Surrogate-model predictions for real and hypothetical materials (not first-principles results)

We ran ML-r²SCAN on O4 P8 Pt3 Si9 in I-42m (absolute temperature 300 K) and found that its κph with boundary scattering for 100 nm grains is 2.87 W/mK.
We ran ML-r2SCAN+rVV10 on Ac2 Ni1 S4 in P-3m1 (absolute temperature 300 K) and found that its κph with boundary scattering for 100 nm grains is 1.36 W/mK.
We ran ML-r²SCAN on LaAlTeO6 in P-31c (at 300 K) and found that its κph with boundary scattering for 100 nm grains is 5.4 W/mK.
When KRb2Y7Se4S8 in C2/m (at 300 K) is calculated with ML-r²SCAN, the κph with boundary scattering for 100 nm grains is 1.77 W/mK.